# Estimates from a network trained on simulations for real and hypothetical materials (not simulated directly)

Hg2Pb4WI4O7 (C2/m, monoclinic) by ML-r2SCANh (remark: without LO-TO splitting) => highest Γ-point phonon frequency 848 1/cm